Predictions of a model fitted to DFT for real and hypothetical materials

We ran ML-r²SCAN with HSE06 band edges on zinc sulfide (001) with a zirconium trialuminide overlayer (remark: this method failed a lab check) and found that its n-type Schottky barrier height is 0.95 eV.
We ran ML-r²SCAN with HSE06 band edges on MgEr on Ge(111) (remark: this method failed a lab check; 4f levels left out) and found that its n-type Schottky barrier height is 0.41 eV.
We ran ML-r²SCAN with HSE06 band edges on diamond(110) with a Sc5Pb3 overlayer (remark: this method failed a lab check) and found that its n-type Schottky barrier height is 4.22 eV.
We ran ML-r²SCAN with HSE06 band edges on zinc oxide (000-1) with a hafnium carbide overlayer (remark: this method failed a lab check) and found that its n-type Schottky barrier height is 0.07 eV.
We ran ML-r²SCAN with HSE06 band edges on ZrZn2 on GaAs(001) (remark: this method failed a lab check) and found that its n-type Schottky barrier height is 0.50 eV.
When ErGa2 on N-terminated diamond(001) is calculated with ML-r²SCAN with HSE06 band edges (remark: this method failed a lab check; 4f levels left out), the n-type Schottky barrier height is 3.42 eV.
We ran ML-r²SCAN with HSE06 band edges on H-terminated diamond(111) with a titanium disilicide overlayer (remark: this method failed a lab check) and found that its n-type Schottky barrier height is 4.78 eV.
When zinc telluride (001) with an YPt2 overlayer is calculated with ML-r²SCAN with HSE06 band edges (remark: this method failed a lab check), the n-type Schottky barrier height is 0.92 eV.
We ran ML-r²SCAN with HSE06 band edges on Cr2AlC on Ge(111) (remark: this method failed a lab check) and found that its n-type Schottky barrier height is 0.55 eV.
We ran ML-r²SCAN with HSE06 band edges on AuPb3 on 6H-SiC(000-1) (remark: this method failed a lab check) and found that its n-type Schottky barrier height is 1.89 eV.
We ran ML-r²SCAN with HSE06 band edges on YZn3 on 4H-SiC(0001) (remark: this method failed a lab check) and found that its n-type Schottky barrier height is 1.25 eV.
When MoAl5 on c-BN(110) is calculated with ML-r²SCAN with HSE06 band edges (remark: this method failed a lab check), the n-type Schottky barrier height is 2.66 eV.